Neither calculated nor measured, every value below is a machine-learned model's estimate of what the named method would find. Some random noise has been added.

Based on ML-estimated r2SCAN, the interfacial segregation energy for the amorphous Ti0.6Zn0.4O1.6/SiGe(001) interface with the Ag_i defect (remark: an idealized interface; a learned potential made the glass) is estimated at -1.51 eV.
ML-estimated HSE06 puts the binding energy (separated minus paired, all defects neutral) for a defect pair in InP (F-43m) with a vacancy on the In sublattice next to Pt substituting for In at 0.11 eV.
Checked the ML-estimated r2SCAN relaxed separation energy per unit area for an overlayer of Cu(001) on VN(110) (rock salt structure) with C at 4.2 atoms per nm² at the buried interface (remark: not checked against measurements) and got about 2.1 J/m2.
Within the ML-estimated HSE06 approximation, the neutral-pair binding energy (positive when the pair is more stable than its separate neutral parts) for the first-neighbour pair formed by N occupying one O site and the Cl interstitial in litharge-type SnO takes the value about 0.38 eV.
What does ML-estimated r2SCAN give for the work of separation (relaxed separated slabs minus the joined interface, per unit area, with the impurity on its preferred side) of Cu(111) on rutile-type TiO2(110) with 1/2 ML of C trapped beneath the film (remark: not checked against measurements)? 0.7 J/m2.
For interstitial Hf at the junction of amorphous AlO1.29N0.14 and Si(001) (remark: an idealized interface; a learned potential made the glass), ML-estimated r2SCAN gives the interfacial dopant segregation energy as -0.34 eV.
The ML-estimated r2SCAN prediction for the relaxed separation work (lower of the values for leaving the impurity on the film or on the substrate) of Zr-ended CaZrO3(010) (orthorhombic perovskite structure) coated with Ru(0001), with N impurities at 4.2e14 cm⁻² at the boundary (remark: not checked against measurements) is about 0.8 J/m².
We consider H at an interstitial site adjacent to Bi on the Ge sublattice in SiGe, ordered as zinc blende (the real alloy is random), for which the ML-estimated HSE06 binding energy (drop in energy from two distant neutral defects to one neutral pair) is 0.4 eV.
Density functional theory with ML-estimated HSE06 puts the pair stabilization energy (energy saved by combining two neutral defects into a neutral complex) for the S interstitial captured by a vacancy left by a missing O atom in zircon, ZrSiO4 at about 7.9 eV.
For a system consisting of the nearest-neighbour configuration of the H-on-O substitution and interstitial Nb in In2O3, the ML-estimated HSE06 neutral-state binding energy is 0.9 eV.
For reference, the ML-estimated HSE06 cumulative binding energy for a vacancy whose nearest neighbours include two Be and one Sn in germanium (remark: all defects neutral) is 1.8 eV.
In ML-estimated HSE06, the binding energy (cost of moving the two defects far apart, all species neutral) associated with the 1NN complex of an interstitial C atom with O substituting for Ge in germanium is 2.54 eV.
The separation energy per unit area (after relaxation, impurity kept on the side that minimizes the energy) that ML-estimated r2SCAN assigns to rock salt-type ZrN(001) covered first with F at a dose of 9.5e14 cm^-2 and then with W(110) (remark: not checked against measurements) is 0.36 J/m2.
According to ML-estimated r2SCAN+rVV10, the interfacial work of separation (both surfaces relaxed, impurity retained by the one that binds it more strongly) for a film of Ti(0001) on TiB(210) (FeB structure) with 6.0 atoms of N per square nanometre at the interface (remark: this method has passed no lab check, and failed one on pairs that react) equals 3.68 J/m2.
The ML-estimated HSE06 prediction for the pair dissociation energy (energy needed to split the neutral pair into isolated neutral defects) of the H_i defect and Cr at an interstitial site on neighbouring sites in SiGe, ordered as zinc blende (the real alloy is random) is 1.4 eV.
